Calculated results with some random noise added

- monoclinic HfO2 in P21/c, Si on Hf's site next to interstitial F: approximate HSE (remark: some electrons of Si_Hf–F_i(-3) may be the host's own; Si_Hf–F_i can rearrange into a lower defect; some electrons of Si_Hf(-2) may be the host's own; F_i can rearrange into a lower defect) binding energy (positive if they attract) (Fermi level at the conduction band's bottom) 0 eV